Estimates, from a fitted model

# ML-estimated stiffness coefficient C33 [GPa]; ML-estimated T_m [K]; ML-estimated room-temperature thermal conductivity [W/(m K)]
BeRb3F5: 52 925 1.10
Si2N: 181 1643 44.0
SrCu(CO3)2: 78 1226 2.45
GaCa3N3: 165 1590 4.28
KFC2Sn2: 62 862 7.5
CaGe1.92Y0.08: 93 1224 6.8
Al7Fe3Sc3B5: 251 1665 11.0
ScNO3: 111 1028 3.60